ML-r2SCAN meta-GGA gives Co-doped Ru at 750 K an intergranular segregation free energy of -0.33 eV.